Surrogate-model predictions

Calculations on As at a site normally held by O next to a single H interstitial in cubic Sc2O3 (Ia-3) with estimated HSE06 yield a binding energy of the complex formed via As_O(+1) + H_i(+1) → As_O–H_i(+2) of 0.36 eV.

With estimated HSE06, we obtain for the Na_Al-Co_i pair in α-Al2O3 (R-3c) (remark: shallow levels aren't counted) a +1/0 charge-state transition energy above the VBM of 1.75 eV.